Surrogate-model predictions

- h-boron nitride, beryllium on the boron site paired with molybdenum on the boron site: surrogate hybrid DFT (HSE06) binding energy (positive if they attract) (Fermi level at the valence band's top) 1.89 eV
- α-aluminium oxide, copper in an interstitial position paired with copper in an interstitial position: estimated hybrid DFT (HSE06) binding energy (positive if they attract) (Cu_i(-1) + Cu_i(+1) → Cu_i–Cu_i(0)) 1.75 eV
- C (space group Fd-3m), Mn on C's site next to Mn on C's site: estimated hybrid DFT (HSE06) binding energy (positive if they attract) (Mn_C(0) + Mn_C(0) → Mn_C–Mn_C(0)) 2.66 eV
- InGaZnO4 (space group P2/m), Mg on In's site next to Sn on Ga's site, an ordered alloy: surrogate hybrid DFT (HSE06) binding energy (positive if they attract) (Mg_In(0) + Sn_Ga(+1) → Mg_In–Sn_Ga(+1)) 0.05 eV
- 4H-carborundum (space group P63mc), fluorine on the silicon site paired with a silicon antisite on the carbon site: ML-hybrid DFT (HSE06) binding energy (positive if they attract) (F_Si(+1) + Si_C(0) → F_Si–Si_C(+1)) 2.64 eV
- hexagonal La2O3 (space group P-3m1), Sn on La's site next to interstitial Fe: ML-estimated hybrid DFT (HSE06) binding energy (positive if they attract) (Sn_La(+1) + Fe_i(0) → Sn_La–Fe_i(+1)) 0.75 eV
- alpha-quartz silicon dioxide, phosphorus on the silicon site paired with nitrogen in an interstitial position: ML-predicted hybrid DFT (HSE06) binding energy (positive if they attract) (P_Si(-1) + N_i(-1) → P_Si–N_i(-2)) 0.28 eV
- beta-trisilicon tetranitride, lanthanum on the silicon site paired with a missing nitrogen atom: ML-predicted hybrid DFT (HSE06) binding energy (positive if they attract) (La_Si(-1) + v_N(0) → La_Si–v_N(-1)) 2.74 eV
- c-boron monoarsenide, nickel on the boron site paired with vanadium in an interstitial position: ML-predicted hybrid DFT (HSE06) binding energy (positive if they attract) (between neutral defects) 1.65 eV
- argutite (germanium oxide), arsenic on the germanium site paired with lithium in an interstitial position: estimated hybrid DFT (HSE06) binding energy (positive if they attract) (As_Ge(-1) + Li_i(+1) → As_Ge–Li_i(0)) 0.86 eV
- Si (elemental silicon), carbon in an interstitial position paired with copper in an interstitial position: surrogate hybrid DFT (HSE06) binding energy (positive if they attract) (C_i(0) + Cu_i(+1) → C_i–Cu_i(+1)) 0.81 eV
- InP (indium(III) phosphide), magnesium on the indium site paired with fluorine in an interstitial position: ML-hybrid DFT (HSE06) binding energy (positive if they attract) (Mg_In(-1) + F_i(-1) → Mg_In–F_i(-2)) -0.13 eV
- ordered Hf0.5Zr0.5O2 (space group Pc), fluorine on the oxygen site paired with fluorine in an interstitial position, compositionally ordered alloy: ML-estimated hybrid DFT (HSE06) binding energy (positive if they attract) (Fermi level at the conduction band's bottom) 0.66 eV
- wurtzite ZnO (space group P63mc), Ni on Zn's site next to interstitial O: estimated hybrid DFT (HSE06) binding energy (positive if they attract) (between neutral defects) 0.27 eV
- zinc blende Si0.5Ge0.5, gold on the silicon site paired with hydrogen in an interstitial position, compositionally ordered alloy: ML-estimated hybrid DFT (HSE06) binding energy (positive if they attract) (Au_Si(-1) + H_i(+1) → Au_Si–H_i(0)) 0.93 eV
- zinc-blende GaAs (space group F-43m), Ag on Ga's site next to interstitial Li: ML-predicted hybrid DFT (HSE06) binding energy (positive if they attract) (between neutral defects) 1.65 eV
- anatase (titania), indium on the titanium site paired with hydrogen in an interstitial position: surrogate hybrid DFT (HSE06) binding energy (positive if they attract) (Fermi level at the conduction band's bottom) 0.15 eV
- 2H-MoS2 (space group P63/mmc), Mn on Mo's site next to Re on Mo's site: ML-predicted hybrid DFT (HSE06) binding energy (positive if they attract) (Mn_Mo(0) + Re_Mo(+1) → Mn_Mo–Re_Mo(+1)) -0.02 eV
- AlN (aluminium nitride), zirconium on the aluminum site paired with vanadium in an interstitial position: estimated hybrid DFT (HSE06) binding energy (positive if they attract) (Zr_Al(+1) + vanadium_i(0) → Zr_Al–vanadium_i(+1)) 0.99 eV
- CuAu-I ordered In0.5Ga0.5As (space group P-4m2), iron on the gallium site paired with a missing indium atom, compositionally ordered alloy: ML-predicted hybrid DFT (HSE06) binding energy (positive if they attract) (between neutral defects) 0.38 eV
- MgO (magnesia), aluminum on the magnesium site paired with carbon on the oxygen site: estimated hybrid DFT (HSE06) binding energy (positive if they attract) (Al_Mg(+1) + C_O(0) → Al_Mg–C_O(+1)) 0.41 eV
- zinc-blende GaSb (space group F-43m), F on Sb's site next to S on Sb's site: ML-predicted hybrid DFT (HSE06) binding energy (positive if they attract) (between neutral defects) 0.76 eV
- monoclinic HfO2 (space group P21/c), Nb on Hf's site next to interstitial F: ML-hybrid DFT (HSE06) binding energy (positive if they attract) (Nb_Hf(-1) + F_i(-1) → Nb_Hf–F_i(-2)) -0.03 eV
- CaF2 (calcium difluoride) (space group Fm-3m), gallium on the calcium site paired with yttrium on the calcium site: ML-predicted hybrid DFT (HSE06) binding energy (positive if they attract) (Fermi level at the conduction band's bottom) 0.68 eV
- bixbyite yttrium(III) oxide, lanthanum on the yttrium site paired with phosphorus on the yttrium site: ML-hybrid DFT (HSE06) binding energy (positive if they attract) (Fermi level at mid-gap) 0.34 eV
- CdTe (cadmium(II) telluride), carbon in an interstitial position paired with oxygen in an interstitial position: ML-estimated hybrid DFT (HSE06) binding energy (positive if they attract) (Fermi level at the valence band's top) 0.61 eV
- ZnTe (space group F-43m), Ca on Zn's site next to interstitial H: surrogate hybrid DFT (HSE06) binding energy (positive if they attract) (between neutral defects) 0.27 eV
- bixbyite In2O3 (space group Ia-3), Mo on In's site next to interstitial Fe: ML-estimated hybrid DFT (HSE06) binding energy (positive if they attract) (between neutral defects) 0.27 eV
- ceria (CeO2) (space group Fm-3m), Al on Ce's site next to Si on O's site: estimated hybrid DFT (HSE06) binding energy (positive if they attract) (Al_Ce(-1) + Si_O(-2) → Al_Ce–Si_O(-3)) 1.08 eV
- bromellite (beryllia), chlorine in an interstitial position paired with hydrogen in an interstitial position: ML-hybrid DFT (HSE06) binding energy (positive if they attract) (between neutral defects) 3.23 eV
- α-stannous oxide, indium on the tin site paired with zirconium on the tin site: surrogate hybrid DFT (HSE06) binding energy (positive if they attract) (In_Sn(-1) + Zr_Sn(0) → In_Sn–Zr_Sn(-1)) 0.02 eV
- monoclinic gallia, strontium on the gallium site paired with a missing gallium atom: ML-predicted hybrid DFT (HSE06) binding energy (positive if they attract) (Sr_Ga(-1) + v_Ga(0) → Sr_Ga–v_Ga(-1)) 1.41 eV